Machine-learning estimates, not calculations

crystal	space group	case	method	remark	result
polar orthorhombic HfO2	Pca21	complex of In at a Hf site and Lu substituting for Hf	surrogate HSE06	shallow levels aren't counted	E(+2/+1) − E_VBM 0.36 eV
Hf0.5Zr0.5O2 in hafnia's polar orthorhombic form, with Hf and Zr in alternate (001) planes	-	first-neighbour pair formed by W at a site normally held by Hf and B substituting for Zr	ML-HSE06	shallow levels aren't counted	-1/-2 level relative to the VBM 4.85 eV
InGaZnO4	P2/m	beryllium atom occupying a zinc site beside beryllium in place of one indium atom, an ordered alloy	ML-HSE06	shallow levels aren't counted	+2/+1 thermodynamic level (from VBM) 0.16 eV